Estimates for ideal, clean interfaces

Task: estimate the ML-predicted r2SCAN+rVV10 result for a Bi2Se3 (0001) (R-3m)/Cs2PbCl6 (111) (Fm-3m) stack.
Answer: work of separation 0.2 J/m²

Q: What does ML-predicted r2SCAN+rVV10 give for LiGaO2 (010) covered by Sn (100) (remark: this method failed a lab check: a work of adhesion's change between two substrates)?
A: The work of separation is 0.86 J/m².

Q: What does ML-predicted r2SCAN+rVV10 give for a Ni (111) (Fm-3m)/BN (0001) (P6_3/mmc) stack (remark: this method failed a lab check: work of separation)?
A: The work of separation is 1.05 J/m².

Q: What does ML-predicted r2SCAN+rVV10 give for a Sc2C (01-11) (P-3m1)/TiSb2 (101) (I4/mcm) stack?
A: The work of separation is 1.94 J/m².